Surrogate-model predictions for known or invented materials (not calculations):

Ba2OSe (space group Pnma) | ML-r2SCAN, with HSE06's ε∞ | static εr: 17
Pb(111) deposited on LaScO3(010) (orthorhombic perovskite structure) | ML-r2SCAN+rVV10 with HSE06 band edges | Schottky barrier Φn: 2.7 eV
ScPd7Mg4 (space group P-1) | ML-r2SCAN | formation energy from the elements: -0.7 eV atom⁻¹
orthorhombic Zr3TlN (130) surface (space group No. 63) | an ML model of the study of adsorption in HSE06 (starting from r2SCAN's structures) | ΔE_H* (HSE06): -1.3 eV
monoclinic Na3BP2 (space group No. 14), Si_B defect | ML-DD-RSH-CAM (remark: further charges may be stable) | transition level ε(1-/0) measured from the VBM: 2.0 eV
Ir(111) deposited on Ga2O3(11−20) (corundum structure) | ML-r2SCAN+rVV10 with HSE06 band edges | Schottky barrier Φn: 1.3 eV
Fe(110) deposited on PbO(001) (litharge structure) | ML-r2SCAN+rVV10 with HSE06 band edges | Schottky barrier Φn: 0.6 eV
tetragonal YAg2Zn2V3O12 (space group No. 142), temperature: 300 | ML-r2SCAN | isotopically pure average lattice thermal conductivity at 300 K (r2SCAN, BTE): 1.5 W/mK
MoFe2B4 (space group Immm), (110) surface | ML-r2SCAN | surface energy: 2.2 J/m2
monoclinic Pt2Ag(PO4)2 (20-1) surface (space group No. 12), from the bulk band edges | ML-HSE06 | ionisation energy: 7.4 eV
tetragonal Cu2NiIn (space group No. 99) | ML-r2SCAN | estimated VBM–CBM gap: 0.0 eV
amorphous Si-Zr-B-La-O-N (cation ratio Si:Zr:B:La = 32:27:25:16, N/(N+O) = 0.42) | ML-r2SCAN+rVV10 (remark: a learned potential made the glass) | ΔEf: -2.4 eV atom⁻¹
trigonal CaIr2P2 (space group No. 154), Ge_P defect | ML-r2SCAN with HSE06 band edges (remark: further charges may be stable) | transition level ε(1-/0) measured from the VBM: 0.0 eV
Ta2Ti4Cr6Co3 (space group P-3) | ML-r2SCAN | bulk modulus K: 157 GPa
WSeS (space group P-3m1), F on Se's site | ML-r2SCAN+rVV10 with HSE06 band edges (remark: further charges may be stable) | transition level ε(1-/0) measured from the VBM: 1.3 eV
rhombohedral ordered Ca4Zn1.5CdHg0.5Se7 (space group No. 160) | ML-r2SCAN+rVV10, without spin-orbit coupling, averaged at 300 K, over all directions | average effective mass of holes: 1.1 mₑ